Estimated by a model fitted to DFT

| Formula | Symmetry | Case | Method | Remark | Result |
|---|---|---|---|---|---|
| C | Fd-3m | interstitial Mn next to interstitial vanadium (V, which isn't a vacancy) | surrogate HSE06 | shallow levels aren't counted | (+/2+) CTL above the VBM 1.93 eV |
| β-gallia | C2/m | fluorine–chlorine defect pair (F$_{i}$–Cl$_{i}$) | ML-estimated HSE06 | shallow levels aren't counted | (0/+) CTL above the VBM 0.89 eV |
| beta-silicon nitride | - | rhenium–manganese defect pair (Re$_{Si}$–Mn$_{Si}$) | surrogate HSE06 | shallow levels aren't counted | (2-/-) CTL above the VBM 3.86 eV |
| 4H-silicon carbide | P6$_{3}$mc | vanadium replacing carbon paired with boron replacing silicon | surrogate HSE06 | shallow levels aren't counted | (0/+) CTL above the VBM 0.77 eV |
| rhombohedral lanthanum aluminum oxide | - | vacancy–copper defect pair (V$_{Al}$–Cu$_{Al}$) | ML-estimated HSE06 | shallow levels aren't counted | (+/2+) CTL above the VBM 0.33 eV |
| alpha-Al2O3 | R-3c | Hf on Al's site next to interstitial Ni | surrogate HSE06 | shallow levels aren't counted | (-/0) CTL above the VBM 7.02 eV |
| HZO | Pc | tungsten–iron defect pair (W$_{Hf}$–Fe$_{Hf}$), an ordered alloy | surrogate HSE06 | shallow levels aren't counted | (-/0) CTL above the VBM 3.39 eV |
| rutile stannic oxide | - | yttrium–calcium defect pair (Y$_{Sn}$–Ca$_{Sn}$) | estimated HSE06 | shallow levels aren't counted | (3-/2-) CTL above the VBM 2.1 eV |
| m-hafnium dioxide | - | phosphorus–aluminum defect pair (P$_{Hf}$–Al$_{Hf}$) | ML-HSE06 | shallow levels aren't counted | (0/+) CTL above the VBM 0.77 eV |
| wurtzite aluminum nitride | - | phosphorus–oxygen defect pair (P$_{N}$–O$_{N}$) | ML-predicted HSE06 | shallow levels aren't counted | (2+/3+) CTL above the VBM 0.1 eV |
| hexagonal lanthanum(III) oxide | P$\bar{3}$m1 | hafnium–boron defect pair (Hf$_{La}$–B$_{La}$) | ML-HSE06 | shallow levels aren't counted | (-/+) CTL above the VBM 4.58 eV |
| low quartz (silicon dioxide) | - | copper–arsenic defect pair (Cu$_{i}$–As$_{Si}$) | estimated HSE06 | shallow levels aren't counted | (2-/0) CTL above the VBM 6.82 eV |
| zinc blende gallium antimonide | F$\bar{4}$3m | fluorine–bromine defect pair (F$_{Sb}$–Br$_{Sb}$) | ML-HSE06 | shallow levels aren't counted | (-/0) CTL above the VBM 0.75 eV |
| wurtzite gallium(III) nitride | - | gallium–hafnium defect pair (Ga$_{i}$–Hf$_{Ga}$) | ML-HSE06 | shallow levels aren't counted | (0/2+) CTL above the VBM 2.83 eV |
| 2H-molybdenum(IV) sulfide | - | hydrogen–potassium defect pair (H$_{i}$–K$_{Mo}$) | ML-HSE06 | shallow levels aren't counted | (2-/-) CTL above the VBM 0.73 eV |
| IGZO | P2/m | fluorine–calcium defect pair (F$_{i}$–Ca$_{In}$), an ordered alloy | ML-HSE06 | shallow levels aren't counted | (-/0) CTL above the VBM 0.91 eV |
| diamond cubic silicon | Fd$\bar{3}$m | germanium–bromine defect pair (Ge$_{Si}$–Br$_{Si}$) | surrogate HSE06 | shallow levels aren't counted | (0/+) CTL above the VBM 0.97 eV |
| HfSiO4 | I41/amd | Fe on Hf's site next to N on O's site | surrogate HSE06 | shallow levels aren't counted | (+/2+) CTL above the VBM 1.4 eV |
| sinoite (disilicon dinitride oxide) | - | germanium–arsenic defect pair (Ge$_{Si}$–As$_{O}$) | ML-predicted HSE06 | shallow levels aren't counted | (+/2+) CTL above the VBM 0.61 eV |
| zinc blende gallium(III) phosphide | F$\bar{4}$3m | vacancy–fluorine defect pair (V$_{Ga}$–F$_{P}$) | ML-predicted HSE06 | shallow levels aren't counted | (2-/-) CTL above the VBM 1.91 eV |
| monoclinic zirconium oxide | P2$_{1}$/c | cobalt–niobium defect pair (Co$_{i}$–Nb$_{Zr}$) | ML-estimated HSE06 | shallow levels aren't counted | (2+/3+) CTL above the VBM 2.41 eV |
| wurtzite zinc(II) oxide | - | copper–yttrium defect pair (Cu$_{i}$–Y$_{Zn}$) | ML-predicted HSE06 | shallow levels aren't counted | (2+/3+) CTL above the VBM 0.34 eV |
| zinc blende indium(III) phosphide | F$\bar{4}$3m | vacancy–lithium defect pair (V$_{In}$–Li$_{In}$) | ML-HSE06 | shallow levels aren't counted | (0/+) CTL above the VBM 0.13 eV |